Machine-learned estimates follow: all values approximate what the named method would give, and none is a calculation or measurement. Some random noise has been added.

Density functional theory with estimated DFT-r2SCAN puts the interfacial segregation energy for an extra Zn atom between lattice sites at the junction of NbPtSi (relaxed from COD 1522281) and Si(001) (remark: an idealized interface) at -1.64 eV.
In the estimated DFT-r2SCAN description of Sn occupying one Si site at the ScGa2 (relaxed from COD 1523235)/Si(001) interface (remark: an idealized interface), the interface segregation energy (lowest-energy interface site minus semiconductor bulk site) is about -0.17 eV.
System: Cu(001) in contact with MoSi2(001) (molybdenum disilicide type) across an interface containing C at a dose of 9.8e14 cm^-2 (remark: not checked against measurements); functional: estimated DFT-r2SCAN; work of separation: 1.23 J m⁻².
As for a vacancy decorated with one C and two Sb on adjacent substitutional sites in Si, the full dissociation energy (cost of separating the cluster into a vacancy and individual dopants, all neutral) with estimated DFT-HSE06 comes out at 3.8 eV.
Based on estimated DFT-HSE06, the E_bind (isolated defects minus complex) for neutral defects for the chlorine-platinum pair (Cl_i–Pt_i) in zinc-blende carborundum is estimated at 2.78 eV.
Question: For interstitial Na next to interstitial S in diamond cubic Si (Fd-3m), what is the pair binding energy (positive = bound) for neutral defects in estimated DFT-HSE06? Answer: 1.56 eV.
Estimated DFT-HSE06 | the B_i defect bound to a vacant site bordered by two Bi in substitutional positions in Si | trapping energy (energy released when the neutral cluster binds one more neutral interstitial) | 5.2 eV
At the estimated DFT-HSE06 level, the binding energy (positive if they attract) (between neutral defects) for a strontium substitutional next to interstitial hydrogen (Sr$_\text{Ge}$–H$_\text{i}$) in diamond-cubic germanium is 2.13 eV.
[estimated DFT-HSE06] The E_bind (neutral defects, positive if bound) for In on Si's site next to Sb on Ge's site in zinc-blende SiGe (F-43m, an ordered alloy) is 1.9 eV.
For a system consisting of the S_i defect at the NiGe/Si(111) interface (remark: an idealized interface), the estimated DFT-r2SCAN segregation energy is -1.3 eV.
The estimated DFT-HSE06 data give the total cluster binding energy for the Mg3InV cluster in diamond-cubic Ge (Fd-3m, cubic) (remark: all defects neutral) as 4.42 eV.
Here the binding energy of the complex (positive = bound) for neutral defects for a H_{O}-Ag_{i} pair in alpha-quartz silicon dioxide (P3221, trigonal) is given by estimated DFT-HSE06 as 2.6 eV.
The segregation energy (negative when the best interface site is more stable than a site inside the semiconductor) obtained with estimated DFT-r2SCAN for an interstitial B atom at the interface of Si(001) with an overlayer of Nb (bcc) (remark: an idealized interface) is -4.1 eV.
The relaxed separation work (lower of the values for leaving the impurity on the film or on the substrate) that estimated DFT-r2SCAN assigns to the Os(0001)/CaF2(111) (fluorite type) stack with 5.6 atoms of N per square nanometre between the layers (remark: not checked against measurements) is 0.3 J m⁻².
